Surrogate-model predictions

ML-HSE06 gives Zn-site Si paired with Ga-site Ge (SiZn–GeGa) in IGZO (InGaZnO<sub>4</sub>) (#10) (ordered arrangement of the alloy atoms) a pairing energy (positive if bound) for Fermi level in the middle of the gap of -0.67 eV.
estimated HSE06 gives Na in an interstitial position paired with Sn-site Ba (Na<sub>i</sub>–Ba<sub>Sn</sub>) in rutile tin dioxide a pairing energy (positive if bound) for (Ba<sub>Sn</sub>–Na<sub>i</sub>) (q = +2) from Ba<sub>Sn</sub> (q = +1) + Na<sub>i</sub> (q = +1) of 0.11 eV.
ML-HSE06 gives Hf on Ga's site next to P on O's site in β-Ga2O3 (C2/m) a pairing energy (positive if bound) for Fermi level at the conduction band minimum of 0.08 eV.
ML-HSE06 gives Cu in an interstitial position paired with Ga-site La (Cu<sub>i</sub>–La<sub>Ga</sub>) in gallium arsenide (GaAs) a pairing energy (positive if bound) for (La<sub>Ga</sub>–Cu<sub>i</sub>) (q = -1) from La<sub>Ga</sub> (q = 0) + Cu<sub>i</sub> (q = -1) of 0.24 eV.
surrogate HSE06 predicts that Fe on Al's site next to S on N's site in wurtzite AlN (P63mc) has a pairing energy (positive if bound) for (Fe<sub>Al</sub>–S<sub>N</sub>) (q = -1) from Fe<sub>Al</sub> (q = -1) + S<sub>N</sub> (q = 0) of 0.93 eV.
ML-estimated HSE06 gives Zr-site Mg paired with Zr-site Be (MgZr–BeZr) in m-zirconia a pairing energy (positive if bound) for Fermi level at the conduction band minimum of -0.42 eV.
ML-estimated HSE06 predicts that C-site F paired with Si-site Cu (FC–CuSi) in 4H-silicon carbide has a pairing energy (positive if bound) for neutral defects of 5.97 eV.
ML-HSE06 gives a Si vacancy defect paired with Ge-site Co (VSi–CoGe) in zinc-blende Si<sub>0.5</sub>Ge<sub>0.5</sub> (ordered arrangement of the alloy atoms) a pairing energy (positive if bound) for (Co<sub>Ge</sub>–Vac<sub>Si</sub>) (q = -1) from Co<sub>Ge</sub> (q = 0) + Vac<sub>Si</sub> (q = -1) of 1.44 eV.
ML-predicted HSE06 gives Al on Ca's site next to Si on Ca's site in CaF2 (Fm-3m) a pairing energy (positive if bound) for neutral defects of 1.15 eV.
estimated HSE06 gives H in an interstitial position paired with Hf-site Mg (H<sub>i</sub>–Mg<sub>Hf</sub>) in ordered Hf<sub>0.5</sub>Zr<sub>0.5</sub>O<sub>2</sub> (#7) (ordered arrangement of the alloy atoms) a pairing energy (positive if bound) for (Mg<sub>Hf</sub>–H<sub>i</sub>) (q = +2) from Mg<sub>Hf</sub> (q = +1) + H<sub>i</sub> (q = +1) of 0.37 eV.
ML-HSE06 gives Zr on Ce's site next to a vacancy of Ce in ceria (CeO2) (Fm-3m) a pairing energy (positive if bound) for (Zr<sub>Ce</sub>–Vac<sub>Ce</sub>) (q = -2) from Zr<sub>Ce</sub> (q = 0) + Vac<sub>Ce</sub> (q = -2) of 0.52 eV.
ML-predicted HSE06 predicts that Na in an interstitial position paired with a C self-interstitial (Na<sub>i</sub>–C<sub>i</sub>) in carbon (C) (#227) has a pairing energy (positive if bound) for (C<sub>i</sub>–Na<sub>i</sub>) (q = 0) from C<sub>i</sub> (q = -1) + Na<sub>i</sub> (q = +1) of 3.21 eV.
estimated HSE06 gives H in an interstitial position paired with Hf-site Li (H<sub>i</sub>–Li<sub>Hf</sub>) in baddeleyite-type hafnium oxide a pairing energy (positive if bound) for (Li<sub>Hf</sub>–H<sub>i</sub>) (q = +1) from Li<sub>Hf</sub> (q = 0) + H<sub>i</sub> (q = +1) of 0.75 eV.
estimated HSE06 predicts that vanadium in an interstitial position paired with Ge-site Si in alpha-quartz germanium dioxide has a pairing energy (positive if bound) for (Si<sub>Ge</sub>–vanadium<sub>i</sub>) (q = -1) from Si<sub>Ge</sub> (q = 0) + vanadium<sub>i</sub> (q = -1) of 0.31 eV.
ML-predicted HSE06 predicts that an Al vacancy defect paired with As-site N (VAl–NAs) in aluminum arsenide (AlAs) has a pairing energy (positive if bound) for (N<sub>As</sub>–Vac<sub>Al</sub>) (q = 0) from N<sub>As</sub> (q = 0) + Vac<sub>Al</sub> (q = 0) of 0.16 eV.
surrogate HSE06 predicts that a Mo vacancy defect paired with Mo-site Nb (VMo–NbMo) in 2H-molybdenum disulfide (#194) has a pairing energy (positive if bound) for (Nb<sub>Mo</sub>–Vac<sub>Mo</sub>) (q = -1) from Nb<sub>Mo</sub> (q = -1) + Vac<sub>Mo</sub> (q = 0) of 0.21 eV.
ML-HSE06 gives Ni in an interstitial position paired with Au on a lattice site (Ni<sub>i</sub>–Au<sub>Si</sub>) in silicon (Si) a pairing energy (positive if bound) for (Au<sub>Si</sub>–Ni<sub>i</sub>) (q = 0) from Au<sub>Si</sub> (q = 0) + Ni<sub>i</sub> (q = 0) of 0.64 eV.
ML-HSE06 predicts that Si-site W paired with N-site P (WSi–PN) in sinoite (disilicon dinitride oxide) has a pairing energy (positive if bound) for neutral defects of 0.73 eV.
ML-predicted HSE06 gives Si-site P paired with Si-site Fe (PSi–FeSi) in alpha-quartz silica (#154) a pairing energy (positive if bound) for neutral defects of 5.52 eV.
estimated HSE06 gives P-site S paired with Ga-site Ag (SP–AgGa) in gallium phosphide (GaP) a pairing energy (positive if bound) for Fermi level at the conduction band minimum of 1.16 eV.
estimated HSE06 predicts that N on Ge's site next to interstitial Co in diamond-cubic Ge (Fd-3m) has a pairing energy (positive if bound) for neutral defects of 1.51 eV.
ML-HSE06 gives Si on Cu's site next to interstitial Li in Cu2O (Pn-3m) a pairing energy (positive if bound) for (Si<sub>Cu</sub>–Li<sub>i</sub>) (q = +1) from Si<sub>Cu</sub> (q = 0) + Li<sub>i</sub> (q = +1) of 0.19 eV.
ML-predicted HSE06 gives F on O's site next to P on Zn's site in wurtzite ZnO (P63mc) a pairing energy (positive if bound) for (F<sub>O</sub>–P<sub>Zn</sub>) (q = +2) from F<sub>O</sub> (q = +1) + P<sub>Zn</sub> (q = +1) of -0.26 eV.
ML-HSE06 predicts that O in an interstitial position paired with Ga-site C (O<sub>i</sub>–C<sub>Ga</sub>) in gallium nitride (GaN) has a pairing energy (positive if bound) for (C<sub>Ga</sub>–O<sub>i</sub>) (q = +2) from C<sub>Ga</sub> (q = +1) + O<sub>i</sub> (q = +1) of 1.3 eV.
ML-estimated HSE06 gives B-site Zr paired with N-site C (ZrB–CN) in c-boron nitride a pairing energy (positive if bound) for (C<sub>N</sub>–Zr<sub>B</sub>) (q = 0) from C<sub>N</sub> (q = -1) + Zr<sub>B</sub> (q = +1) of 0.85 eV.
estimated HSE06 gives Na in an interstitial position paired with Co in an interstitial position (Na<sub>i</sub>–Co<sub>i</sub>) in α-alumina a pairing energy (positive if bound) for (Co<sub>i</sub>–Na<sub>i</sub>) (q = +1) from Co<sub>i</sub> (q = 0) + Na<sub>i</sub> (q = +1) of 0.37 eV.
surrogate HSE06 predicts that Mn on Ti's site next to Re on Ti's site in rutile TiO2 (P42/mnm) has a pairing energy (positive if bound) for (Mn<sub>Ti</sub>–Re<sub>Ti</sub>) (q = +1) from Mn<sub>Ti</sub> (q = -1) + Re<sub>Ti</sub> (q = +2) of 0.34 eV.
ML-predicted HSE06 predicts that Mg-site Zn paired with Mg-site Ba (ZnMg–BaMg) in magnesium oxide (MgO) has a pairing energy (positive if bound) for (Ba<sub>Mg</sub>–Zn<sub>Mg</sub>) (q = 0) from Ba<sub>Mg</sub> (q = 0) + Zn<sub>Mg</sub> (q = 0) of 0.29 eV.
ML-estimated HSE06 predicts that Hf-site Ga paired with Si-site B (GaHf–BSi) in zircon-type hafnium silicate has a pairing energy (positive if bound) for (B<sub>Si</sub>–Ga<sub>Hf</sub>) (q = +1) from B<sub>Si</sub> (q = +1) + Ga<sub>Hf</sub> (q = 0) of 1 eV.
surrogate HSE06 gives Ga-site Nb paired with Ga-site Li (NbGa–LiGa) in gallium antimonide (GaSb) a pairing energy (positive if bound) for neutral defects of 0.13 eV.
estimated HSE06 gives S-site Te paired with W-site In (TeS–InW) in 2H-tungsten disulfide (#194) a pairing energy (positive if bound) for (In<sub>W</sub>–Te<sub>S</sub>) (q = -2) from In<sub>W</sub> (q = -2) + Te<sub>S</sub> (q = 0) of -0.02 eV.
ML-estimated HSE06 gives In-site W paired with In-site Fe (WIn–FeIn) in bixbyite indium oxide (#206) a pairing energy (positive if bound) for (Fe<sub>In</sub>–W<sub>In</sub>) (q = +3) from Fe<sub>In</sub> (q = 0) + W<sub>In</sub> (q = +3) of 0.17 eV.